Surrogate-model predictions for known or invented materials (not first-principles results).

formula	method	remark	result
BaGe$_{0.25}$Hf$_{0.75}$O$_3$/LaAlO$_3$ heterojunction, coherently strained to (001)-oriented LaAl$_{0.25}$Sc$_{0.75}$O$_3$	an ML model of a dielectric-dependent hybrid + spin-orbit coupling	this method failed a lab check	ΔE$_v$ (BaHf$_{0.75}$Ge$_{0.25}$O$_3$ relative to LaAlO$_3$) -0.44 eV
β-Al0.5Ga1.5O3/β-Al0.75In0.5Ga0.75O3 on β-Al0.75Ga1.25O3(001)	an ML model of a dielectric-dependent hybrid + spin-orbit coupling	this method failed a lab check	ΔE$_v$ (β-Al$_{0.5}$Ga$_{1.5}$O$_3$ relative to β-Al$_{0.75}$In$_{0.5}$Ga$_{0.75}$O$_3$) -0.19 eV
β-Ga$_{1.25}$Al$_{0.75}$O$_3$/β-AlGa$_{0.5}$In$_{0.5}$O$_3$ heterojunction, coherently strained to (010)-oriented β-Ga$_2$Se$_3$	an ML model of a dielectric-dependent hybrid + spin-orbit coupling	this method failed a lab check	ΔE$_v$ (β-Al$_{0.75}$Ga$_{1.25}$O$_3$ relative to β-AlIn$_{0.5}$Ga$_{0.5}$O$_3$) -0.01 eV
Sr$_{0.5}$Ca$_{0.5}$Zr$_{0.25}$Ti$_{0.75}$O$_3$/SrSnO$_3$ heterojunction, coherently strained to (001)-oriented LaAl$_{0.25}$Sc$_{0.75}$O$_3$	an ML model of a dielectric-dependent hybrid + spin-orbit coupling	this method failed a lab check	ΔE$_v$ (Sr$_{0.5}$Ca$_{0.5}$Zr$_{0.25}$Ti$_{0.75}$O$_3$ relative to SrSnO$_3$) 0.76 eV
β-Al1.5In0.5O3/β-Al0.25In0.5Ga1.25O3 on β-Al0.5Ga1.5O3(−201)	an ML model of a dielectric-dependent hybrid + spin-orbit coupling	this method failed a lab check	ΔE$_v$ (β-Al$_{1.5}$In$_{0.5}$O$_3$ relative to β-Al$_{0.25}$In$_{0.5}$Ga$_{1.25}$O$_3$) -0.43 eV
AgTaO$_3$/KNbO$_3$ heterojunction, coherently strained to (001)-oriented SrTiO$_3$	an ML model of a dielectric-dependent hybrid + spin-orbit coupling	this method failed a lab check	ΔE$_v$ (AgTaO$_3$ relative to KNbO$_3$) 0.60 eV
Pb$_{0.5}$Ba$_{0.5}$HfO$_3$/Ca$_{0.5}$Pb$_{0.5}$Zr$_{0.5}$Hf$_{0.5}$O$_3$ heterojunction, coherently strained to (001)-oriented BaZr$_{0.5}$Sn$_{0.5}$O$_3$	an ML model of a dielectric-dependent hybrid + spin-orbit coupling	this method failed a lab check	ΔE$_v$ (Ba$_{0.5}$Pb$_{0.5}$HfO$_3$ relative to Ca$_{0.5}$Pb$_{0.5}$Zr$_{0.5}$Hf$_{0.5}$O$_3$) -0.48 eV
La0.5Bi0.5AlO3/BaTiO3 on SrGeO3(001)	an ML model of a dielectric-dependent hybrid + spin-orbit coupling	this method failed a lab check	ΔE$_v$ (La$_{0.5}$Bi$_{0.5}$AlO$_3$ relative to BaTiO$_3$) 0.16 eV